According to an ML model of a dielectric-dependent hybrid + spin-orbit coupling, the β-Al0.25In0.25Ga1.5O3/β-Ga0.5Al1.5O3 heterojunction (substrate: β-Al0.25In0.25Ga1.5O3(010)) (remark: this method failed a lab check) has a barrier height for holes going from β-Al0.25In0.25Ga1.5O3 to β-Al1.5Ga0.5O3 of 0.15 eV.

At the ML model of a dielectric-dependent hybrid + spin-orbit coupling level, the SrSnO3/K0.5Ag0.5Nb0.25Sb0.75O3 heterojunction (substrate: SmScO3(001)) (remark: this method failed a lab check) shows a barrier height for holes going from SrSnO3 to K0.5Ag0.5Nb0.25Sb0.75O3 of -0.77 eV.

According to an ML model of a dielectric-dependent hybrid + spin-orbit coupling, PbZr0.25Hf0.75O3/LaAl0.5Sc0.5O3 on PbHfO3(001) (remark: this method failed a lab check) has a barrier height for holes going from PbZr0.25Hf0.75O3 to LaAl0.5Sc0.5O3 of 0.79 eV.

According to an ML model of a dielectric-dependent hybrid + spin-orbit coupling, the β-Al0.25In0.5Ga1.25O3/β-AlGaO3 heterojunction (substrate: β-Al0.5Ga1.5O3(001)) (remark: this method failed a lab check) has a barrier height for holes going from β-Al0.25In0.5Ga1.25O3 to β-AlGaO3 of 0.38 eV.

According to an ML model of a dielectric-dependent hybrid + spin-orbit coupling, the β-Ga0.75Al1.25O3/β-Ga0.5Al1.5O3 heterojunction (substrate: β-Ga2O3(010)) (remark: this method failed a lab check) has a barrier height for holes going from β-Al1.25Ga0.75O3 to β-Al1.5Ga0.5O3 of 0.07 eV.

According to an ML model of a dielectric-dependent hybrid + spin-orbit coupling, the CaTi0.75Hf0.25O3/PbHfO3 heterojunction (substrate: BaGeO3(001)) (remark: this method failed a lab check) has a barrier height for holes going from CaHf0.25Ti0.75O3 to PbHfO3 of -0.91 eV.

At the ML model of a dielectric-dependent hybrid + spin-orbit coupling level, the Pb0.5Sr0.5HfO3/PbHfO3 heterojunction (substrate: Ca0.5Pb0.5HfO3(001)) (remark: this method failed a lab check) shows a barrier height for holes going from Sr0.5Pb0.5HfO3 to PbHfO3 of 0.03 eV.

According to an ML model of a dielectric-dependent hybrid + spin-orbit coupling, the Pb0.5Ca0.5ZrO3/LaScO3 heterojunction (substrate: LaGaO3(001)) (remark: this method failed a lab check) has a barrier height for holes going from Ca0.5Pb0.5ZrO3 to LaScO3 of 1.13 eV.

At the ML model of a dielectric-dependent hybrid + spin-orbit coupling level, the β-Ga1.75In0.25O3/β-AlGa0.75In0.25O3 heterojunction (substrate: β-Ga2O3(−201)) (remark: this method failed a lab check) shows a barrier height for holes going from β-In0.25Ga1.75O3 to β-AlIn0.25Ga0.75O3 of 0.20 eV.

According to an ML model of a dielectric-dependent hybrid + spin-orbit coupling, the β-Ga1.75In0.25O3/β-Al1.25In0.5Ga0.25O3 heterojunction (substrate: β-Ga2O3(−201)) (remark: this method failed a lab check) has a barrier height for holes going from β-In0.25Ga1.75O3 to β-Al1.25In0.5Ga0.25O3 of 0.05 eV.

At the ML model of a dielectric-dependent hybrid + spin-orbit coupling level, the BiY0.25Al0.75O3/CaSnO3 heterojunction (substrate: BiAl0.25Sc0.75O3(001)) (remark: this method failed a lab check) shows a barrier height for holes going from BiAl0.75Y0.25O3 to CaSnO3 of 1.41 eV.

At the ML model of a dielectric-dependent hybrid + spin-orbit coupling level, the SrZrO3/LaY0.5Al0.5O3 heterojunction (substrate: Sr0.5Ca0.5ZrO3(001)) (remark: this method failed a lab check) shows a barrier height for holes going from SrZrO3 to LaAl0.5Y0.5O3 of -0.51 eV.

According to an ML model of a dielectric-dependent hybrid + spin-orbit coupling, the β-Al0.5In0.25Ga1.25O3/β-Ga0.75Al1.25O3 heterojunction (substrate: β-AlIn0.25Ga0.75O3(010)) (remark: this method failed a lab check) has a barrier height for holes going from β-Al0.5In0.25Ga1.25O3 to β-Al1.25Ga0.75O3 of 0.18 eV.

According to an ML model of a dielectric-dependent hybrid + spin-orbit coupling, β-Al0.75Ga1.25O3/β-Al1.25In0.25Ga0.5O3 on β-Al0.25Ga1.75O3(−201) (remark: this method failed a lab check) has a barrier height for holes going from β-Al0.75Ga1.25O3 to β-Al1.25In0.25Ga0.5O3 of -0.01 eV.

According to an ML model of a dielectric-dependent hybrid + spin-orbit coupling, the β-Ga1.5Al0.5O3/β-Al1.25In0.5Ga0.25O3 heterojunction (substrate: β-AlIn0.5Ga0.5O3(010)) (remark: this method failed a lab check) has a barrier height for holes going from β-Al0.5Ga1.5O3 to β-Al1.25In0.5Ga0.25O3 of 0.26 eV.

According to an ML model of a dielectric-dependent hybrid + spin-orbit coupling, β-Al0.25Ga1.75O3/β-Al0.75In0.5Ga0.75O3 on β-Al0.75Ga1.25O3(001) (remark: this method failed a lab check) has a barrier height for holes going from β-Al0.25Ga1.75O3 to β-Al0.75In0.5Ga0.75O3 of -0.20 eV.

According to an ML model of a dielectric-dependent hybrid + spin-orbit coupling, the Na0.5K0.5NbO3/KSb0.25Ta0.75O3 heterojunction (substrate: SrTiO3(001)) (remark: this method failed a lab check) has a barrier height for holes going from K0.5Na0.5NbO3 to KTa0.75Sb0.25O3 of 0.44 eV.

According to an ML model of a dielectric-dependent hybrid + spin-orbit coupling, the β-AlGa0.75In0.25O3/β-Al0.5In0.25Ga1.25O3 heterojunction (substrate: β-Al1.25In0.5Ga0.25O3(010)) (remark: this method failed a lab check) has a barrier height for holes going from β-AlIn0.25Ga0.75O3 to β-Al0.5In0.25Ga1.25O3 of -0.18 eV.

At the ML model of a dielectric-dependent hybrid + spin-orbit coupling level, the LaScO3/AgNbO3 heterojunction (substrate: LaGa0.25Sc0.75O3(001)) (remark: this method failed a lab check) shows a barrier height for holes going from LaScO3 to AgNbO3 of -0.89 eV.

At the ML model of a dielectric-dependent hybrid + spin-orbit coupling level, the β-AlGaO3/β-Ga2O3 heterojunction (substrate: β-AlGaO3(010)) (remark: this method failed a lab check) shows a barrier height for holes going from β-AlGaO3 to β-Ga2O3 of -0.01 eV.

According to an ML model of a dielectric-dependent hybrid + spin-orbit coupling, the Ca0.5Ba0.5TiO3/LaScO3 heterojunction (substrate: Ba0.5Ca0.5TiO3(001)) (remark: this method failed a lab check) has a barrier height for holes going from Ba0.5Ca0.5TiO3 to LaScO3 of 0.10 eV.

At the ML model of a dielectric-dependent hybrid + spin-orbit coupling level, β-Al0.5In0.25Ga1.25O3/β-Al1.5In0.5O3 on β-AlGaO3(−201) (remark: this method failed a lab check) shows a barrier height for holes going from β-Al0.5In0.25Ga1.25O3 to β-Al1.5In0.5O3 of 0.19 eV.

At the ML model of a dielectric-dependent hybrid + spin-orbit coupling level, Sr0.5Ca0.5HfO3/Ba0.5Pb0.5SnO3 on SrTiO3(001) (remark: this method failed a lab check) shows a barrier height for holes going from Sr0.5Ca0.5HfO3 to Ba0.5Pb0.5SnO3 of -0.51 eV.

According to an ML model of a dielectric-dependent hybrid + spin-orbit coupling, the PbHfO3/Na0.5K0.5SbO3 heterojunction (substrate: SrTiO3(001)) (remark: this method failed a lab check) has a barrier height for holes going from PbHfO3 to K0.5Na0.5SbO3 of 1.52 eV.